Output of a DFT surrogate for materials that may not exist (not calculations).

Compound, Method, Remark, Electron barrier height [eV]
4H-SiC/Sc2Ti2O7 interface, ML-r²SCAN with hybrid band edges, a learned potential made the glass; this method failed a lab check, -0.2
WSe2 monolayer/Ta0.9Ga0.1O2.4 interface, ML-r²SCAN with hybrid band edges, a learned potential made the glass; this method failed a lab check, 0.3
4H-SiC/AlP interface, ML-r²SCAN with hybrid band edges, a learned potential made the glass; this method failed a lab check, 0.3
amorphous Al0.7Sc0.3O1.5 on InP, ML-r²SCAN with hybrid band edges, a learned potential made the glass; this method failed a lab check, 2.9